Estimates from a network trained on simulations for known or invented materials (not calculations):

Ga0.75In0.25As/In0.8125Ga0.1875As0.8125Sb0.1875 grown on GaSb(110) by ML-HSE06 + SOC (remark: this method failed a lab check) → VBO (first layer − the second layer) 0.0 eV
Hf6Mg6Zn4Ga5W9 (space group P3), W and Hf on each other's sites, charge: 0 by ML-DFT (r2SCAN) → E_f (close antisite pair) 0.4 eV
amorphous Si-Sr-Mg-O (cation ratio Si:Sr:Mg = 85:10:5) by ML-DFT (r2SCAN) (remark: a learned potential made the glass) → formation energy per atom (ΔE_f) -3.0 eV/atom
Fm-3m Ag(110) on P63mc GaN(10-10) by ML-r²SCAN+rVV10 with HSE06 band edges (remark: this method failed a lab check) → n-type Schottky barrier 1.4 eV
CaTeO3 (calcium tellurite) (space group P1, No. 1) by ML-DFT (r2SCAN) → bulk modulus 33 GPa
Co1 In1 La3 (space group P1, No. 1) by ML-DFT (r2SCAN) → Drude plasma frequency 1.8 eV
amorphous Te-Zn-Hf-Si-O (cation ratio Te:Zn:Hf:Si = 78:14:4:4) by ML-r²SCAN+rVV10 (remark: a learned potential made the glass) → Young's modulus 48 GPa
In0.6875Ga0.3125P/GaP0.875Sb0.125 on AlP(001) by ML-HSE06 + SOC (remark: this method failed a lab check) → VBO (first layer − the second layer) -0.2 eV
amorphous Fe86Ga14 by ML-DFT (r2SCAN) (remark: a learned potential made the glass; the modulus is about 15% above a fully relaxed glass's) → Young's modulus 136 GPa
La0.5Bi0.5Ga0.75Sc0.25O3/CaSnO3 grown on SrTiO3(001) by an ML model of a dielectric-dependent hybrid + SOC (remark: this method failed a lab check) → VBO (first layer − the second layer) 1.5 eV
Pnma YF3 (111) covered by P-3m1 SnS2 (0001) by ML-r²SCAN+rVV10 (remark: this method failed a lab check) → work of separation 0.3 J/m²
Al0.375Ga0.625As0.875P0.125/In0.625Al0.375As on GaAs0.1875Sb0.8125(001) by ML-HSE06 + SOC (remark: this method failed a lab check) → CBO (second layer − the first layer) -0.2 eV
Al1 Ba2 Nd1 O5 (space group P2_1, No. 4) by ML-DFT (r2SCAN) (remark: without LO-TO splitting) → highest-frequency Γ mode without LO–TO splitting 783 cm-1
Ra3AsN (space group P63/mmc) by ML-DFT (r2SCAN) → r2SCAN-BTE orientationally averaged lattice thermal conductivity at room temperature in the isotopically pure limit 1.1 W m-1 K-1
O6 Os1 Pb1 Sr2 (space group C2/m, No. 12) by ML-DFT (r2SCAN) → estimated band gap 0.2 eV
C2 Li2 N6 U3 Zr4 (space group Pm, No. 6) by ML-hybrid DFT (HSE06) → estimated band gap 0.0 eV
Ba1 Ca2 O3 (space group Immm, No. 71) by ML-hybrid DFT (HSE06) → high-frequency relative permittivity 3.5
Be1 Li2 S4 Si1 (space group I-4, No. 82) by ML-DFT (r2SCAN) → E_form -1.2 eV/atom
Pnma Pt3Ge2 (100) covered by I-42d CuPN2 (101), coincidence cell 2 by ML-r²SCAN+rVV10 (remark: this method failed a lab check) → work of separation 2.5 J/m²
Au2 Cu1 P1 S4 (space group P1, No. 1), Au diffusing interstitially, ion charge: 1, path: the easiest by ML-r²SCAN on a learned potential's paths → migration barrier E_m 0.3 eV
B12 C2 Si1 (space group Cm, No. 8), (110) surface, from the bulk band edges by ML-DFT (r2SCAN) → valence band maximum below the vacuum level 5.6 eV
Pm-3m BaSnO3 (110) covered by P-3m1 Ag2F (01-11) by ML-r²SCAN+rVV10 (remark: this method failed a lab check) → work of separation 1.3 J/m²
Mn1 Ni1 Pd1 Pt1 (space group Pmmm, No. 47) by ML-DFT (r2SCAN) → Drude plasma frequency 5.7 eV
Cd3 I2 (space group Fddd, No. 70) by ML-hybrid DFT (HSE06) → high-frequency relative permittivity 6.9